Neural-network predictions.

[ML-r²SCAN+rVV10 with HSE06 band edges] Ru(0001)/1L PtTe2 contact (remark: this method failed a lab check): electron barrier = 1.03 eV
[ML-r²SCAN+rVV10 with HSE06 band edges] NbSe2/1L TiS3 contact (remark: this method failed a lab check): electron barrier = 0.85 eV
[ML-r²SCAN+rVV10 with HSE06 band edges] WSi2(110)/1L BiOI contact (remark: this method failed a lab check): electron barrier = -0.58 eV
[ML-r²SCAN+rVV10 with HSE06 band edges] monolayer GaS on ZrC(100) (remark: this method failed a lab check): electron barrier = 0.35 eV
[ML-r²SCAN+rVV10 with HSE06 band edges] Ag(111)/1L GeS contact (remark: this method failed a lab check): electron barrier = 0.90 eV
[ML-r²SCAN+rVV10 with HSE06 band edges] monolayer MoSi2N4 on HfSiS (remark: this method failed a lab check): electron barrier = 1.18 eV
[ML-r²SCAN+rVV10 with HSE06 band edges] ZrSiTe/1L MoSe2 contact (remark: this method failed a lab check): electron barrier = 1.16 eV
[ML-r²SCAN+rVV10 with HSE06 band edges] VSe2/1L ZrSe2 contact (remark: this method failed a lab check): electron barrier = 0.36 eV
[ML-r²SCAN+rVV10 with HSE06 band edges] As(01-12)/1L Bi2Se3 contact (remark: this method failed a lab check): electron barrier = -0.67 eV
[ML-r²SCAN+rVV10 with HSE06 band edges] TaC(100)/1L PdS2 contact (remark: this method failed a lab check): electron barrier = 0.62 eV
[ML-r²SCAN+rVV10 with HSE06 band edges] TiSe2/1L BiOCl contact (remark: this method failed a lab check): electron barrier = 0.79 eV
[ML-r²SCAN+rVV10 with HSE06 band edges] NiSi2(111)/1L HfS2 contact (remark: this method failed a lab check): electron barrier = 0.35 eV
[ML-r²SCAN+rVV10 with HSE06 band edges] AuIn2(111)/1L HfS2 contact (remark: this method failed a lab check): electron barrier = 0.28 eV
[ML-r²SCAN+rVV10 with HSE06 band edges] monolayer ZrSe3 on Cu(111) (remark: this method failed a lab check): electron barrier = 0.25 eV
[ML-r²SCAN+rVV10 with HSE06 band edges] NiTe2/1L α-In2Se3 (octahedral In down) contact (remark: this method failed a lab check): electron barrier = -0.33 eV
[ML-r²SCAN+rVV10 with HSE06 band edges] Sb(0001)/1L Sb2Te3 contact (remark: this method failed a lab check): electron barrier = -0.22 eV
[ML-r²SCAN+rVV10 with HSE06 band edges] Nb(110)/1L ZrNCl contact (remark: this method failed a lab check): electron barrier = -0.15 eV
[ML-r²SCAN+rVV10 with HSE06 band edges] In(001)/1L Bi2Te3 contact (remark: this method failed a lab check): electron barrier = -0.75 eV
[ML-r²SCAN+rVV10 with HSE06 band edges] Ag(110)/1L h-BN contact (remark: this method failed a lab check): electron barrier = 2.31 eV
[ML-r²SCAN+rVV10 with HSE06 band edges] Hf(0001)/1L MoSe2 contact (remark: this method failed a lab check): electron barrier = 0.76 eV
[ML-r²SCAN+rVV10 with HSE06 band edges] Ru(10-11)/1L WSi2N4 contact (remark: this method failed a lab check): electron barrier = 0.61 eV
[ML-r²SCAN+rVV10 with HSE06 band edges] Au(111)/1L MoSSe (Se side down) contact (remark: this method failed a lab check): electron barrier = 0.92 eV
[ML-r²SCAN+rVV10 with HSE06 band edges] AuAl2(111)/1L arsenene contact (remark: this method failed a lab check): electron barrier = 0.64 eV
[ML-r²SCAN+rVV10 with HSE06 band edges] Mo(110)/1L InSe contact (remark: this method failed a lab check): electron barrier = 1.00 eV